Machine-learning estimates, not calculations

At the ML-r2SCAN+rVV10 level, a tetragonal V3B2 (100)/C15 ScNi2 (111) junction shows a W_sep of 4.92 J m⁻².

According to ML-r2SCAN+rVV10, an aragonite-type LaBO3 (100)/cubic ZnS (110) junction has a W_sep of 0.57 J m⁻².

According to ML-r2SCAN+rVV10, the Nb (110)–W2B (101) interface (remark: this method has passed no lab check, and failed one on pairs that react) has a W_sep of 5.41 J m⁻².

According to ML-r2SCAN+rVV10, a cubic NdSe (100)/stannite Cu2CdGeTe4 (001) junction (remark: this method failed a lab check: work of separation) has a W_sep of 1.1 J m⁻².

At the ML-r2SCAN+rVV10 level, a hexagonal NbAu2 (11-20)/tetragonal BiOCl (001) junction (remark: this method failed a lab check: work of separation) shows a W_sep of 0.67 J m⁻².

At the ML-r2SCAN+rVV10 level, Pnma Ni2Ge(001) on R-3c NaNO3(10-14) (remark: this method failed a lab check: work of separation) shows a W_sep of 0.83 J m⁻².

According to ML-r2SCAN+rVV10, a fluorite-type PtIn2 (111)/cubic BaF2 (111) junction (remark: this method failed a lab check: work of separation) has a W_sep of 0.69 J m⁻².

At the ML-r2SCAN+rVV10 level, a hexagonal InN (10-10)/rock-salt HoN (100) junction shows a W_sep of 1.46 J m⁻².

According to ML-r2SCAN+rVV10, a cubic RuAl (100)/hexagonal Zr (10-11) junction has a W_sep of 6.12 J m⁻².

At the ML-r2SCAN+rVV10 level, a rhombohedral InF3 (0001)/tetragonal ZrO2 (100) junction shows a W_sep of 1.33 J m⁻².

According to ML-r2SCAN+rVV10, an orthorhombic YSi (111)/cubic Li2Se (110) junction (remark: this method failed a lab check: work of separation) has a W_sep of 0.65 J m⁻².

At the ML-r2SCAN+rVV10 level, Pm-3n Nb3Au(110) on Fdd2 Au2O3(010) (remark: this method failed a lab check: work of separation) shows a W_sep of 6.31 J m⁻².